Machine-learning estimates, not calculations

Task: estimate the surrogate r2SCAN+rVV10 result for Hf2Si (001) [I4/mcm] on AlTaO4 (010) [Pbcn] (remark: this method failed a lab check: work of separation).
Answer: ideal work of separation 2.45 J/m^2

Task: estimate the surrogate r2SCAN+rVV10 result for V8N (100) [P4_2/mnm] on BaPbO3 (001) [Imma] (remark: this method failed a lab check: work of separation).
Answer: ideal work of separation 5.31 J/m^2

Task: estimate the surrogate r2SCAN+rVV10 result for YGe (111) [Cmcm] on Pd4S (110) [P-42_1c].
Answer: ideal work of separation 3.29 J/m^2

Q: What does surrogate r2SCAN+rVV10 give for Nb5Se4 (110) [I4/m] on TmAu (100) [Pm-3m]?
A: The ideal work of separation is 2.08 J/m^2.

Q: What does surrogate r2SCAN+rVV10 give for NdB6 (111) [Pm-3m] on NaBr (100) [Fm-3m] (remark: this method failed a lab check: work of separation)?
A: The ideal work of separation is 0.36 J/m^2.

Q: What does surrogate r2SCAN+rVV10 give for Mo3B2 (100) [P4/mbm] on Co2Al9 (001) [P2_1/c]?
A: The ideal work of separation is 5.14 J/m^2.

Task: estimate the surrogate r2SCAN+rVV10 result for LaZn5 (0001) [P6/mmm] on W5Si3 (101) [I4/mcm].
Answer: ideal work of separation 3.6 J/m^2

Q: What does surrogate r2SCAN+rVV10 give for La (111) [Fm-3m] on VTc (111) [Pm-3m]?
A: The ideal work of separation is 3.62 J/m^2.

Q: What does surrogate r2SCAN+rVV10 give for Ni2B (211) [I4/mcm] on Pt3Ge (211) [I4/mcm]?
A: The ideal work of separation is 3.7 J/m^2.

Q: What does surrogate r2SCAN+rVV10 give for MnAs (10-10) [P6_3/mmc] on TiW (111) [Fd-3m] [bcc (111)]?
A: The ideal work of separation is 3.47 J/m^2.

Task: estimate the surrogate r2SCAN+rVV10 result for Au(111) on Al2SiO5(001) (andalusite structure) (remark: this method failed a lab check: a work of adhesion's change between two substrates).
Answer: ideal work of separation 0.65 J/m^2

Task: estimate the surrogate r2SCAN+rVV10 result for BP (110) [F-43m] on Y2Ti2O7 (110) [Fd-3m].
Answer: ideal work of separation 0.79 J/m^2

Task: estimate the surrogate r2SCAN+rVV10 result for Co2MnGe (110) [Fm-3m] on Ti (10-10) [P6_3/mmc].
Answer: ideal work of separation 4.6 J/m^2

Task: estimate the surrogate r2SCAN+rVV10 result for BaAg5 (10-10) [P6/mmm] on TiSb2 (110) [I4/mcm].
Answer: ideal work of separation 1.75 J/m^2

Task: estimate the surrogate r2SCAN+rVV10 result for I4/mcm Hf2Ge(101) on P6/mmm HfB2(11-20).
Answer: ideal work of separation 3.8 J/m^2

Q: What does surrogate r2SCAN+rVV10 give for Ta2Ni (211) [I4/mcm] on HfSe2 (0001) [P-3m1] (remark: this method failed a lab check: work of separation)?
A: The ideal work of separation is 1.41 J/m^2.

Q: What does surrogate r2SCAN+rVV10 give for Nb3Sn (110) [Pm-3n] on HfN (100) [Fm-3m]?
A: The ideal work of separation is 3.27 J/m^2.

Q: What does surrogate r2SCAN+rVV10 give for MgAu (111) [Pm-3m] on HfO2 (111) [Fm-3m] (remark: this method failed a lab check: work of separation)?
A: The ideal work of separation is 1.01 J/m^2.

Q: What does surrogate r2SCAN+rVV10 give for LuPd (110) [Pm-3m] on Sr3Sn2O7 (100) [Cmcm] (remark: this method failed a lab check: work of separation)?
A: The ideal work of separation is 1.59 J/m^2.

Task: estimate the surrogate r2SCAN+rVV10 result for Se (10-10) [P3_121] on BaZrN2 (001) [P4/nmm].
Answer: ideal work of separation 0.76 J/m^2

Q: What does surrogate r2SCAN+rVV10 give for TaP (101) [I4_1md] on MoB (001) [I4_1/amd]?
A: The ideal work of separation is 3.68 J/m^2.

Task: estimate the surrogate r2SCAN+rVV10 result for Ti3InN (100) [Pm-3m] on PdCu3 (100) [Pm-3m].
Answer: ideal work of separation 3.51 J/m^2

Q: What does surrogate r2SCAN+rVV10 give for Ni3Si (110) [Pm-3m] on NiFe2O4 (100) [Imma] [spinel (110)] (remark: this method failed a lab check: work of separation)?
A: The ideal work of separation is 2.49 J/m^2.

Q: What does surrogate r2SCAN+rVV10 give for I4/mcm CuAl2(101) on P2/c MgWO4(010) (remark: this method failed a lab check: work of separation)?
A: The ideal work of separation is 0.75 J/m^2.

Task: estimate the surrogate r2SCAN+rVV10 result for Y2C (0001) [R-3m] on Co2Al9 (001) [P2_1/c].
Answer: ideal work of separation 2.64 J/m^2

Task: estimate the surrogate r2SCAN+rVV10 result for CaTi2O4 (001) [Cmcm] on NiCl2 (0001) [R-3m] (remark: this method failed a lab check: work of separation).
Answer: ideal work of separation 0.81 J/m^2

Q: What does surrogate r2SCAN+rVV10 give for CrB4 (001) [Pnnm] on YPt2 (111) [Fd-3m]?
A: The ideal work of separation is 3.95 J/m^2.

Task: estimate the surrogate r2SCAN+rVV10 result for Hf (0001) [P6_3/mmc] on TaAs2 (20-1) [C2/m].
Answer: ideal work of separation 4.04 J/m^2

Task: estimate the surrogate r2SCAN+rVV10 result for Pm-3m MgPd(110) on P-6m2 WC(11-20).
Answer: ideal work of separation 2.91 J/m^2

Q: What does surrogate r2SCAN+rVV10 give for Pm-3m ThTe(110) on Im-3m Mo(110)?
A: The ideal work of separation is 2.99 J/m^2.

Q: What does surrogate r2SCAN+rVV10 give for ZrO2 (100) [Pca2_1] on CaWO4 (001) [I4_1/a]?
A: The ideal work of separation is 2.3 J/m^2.

Q: What does surrogate r2SCAN+rVV10 give for CuAl (001) [C2/m] on NaInSe2 (10-14) [R-3m] (remark: this method failed a lab check: work of separation)?
A: The ideal work of separation is 1.06 J/m^2.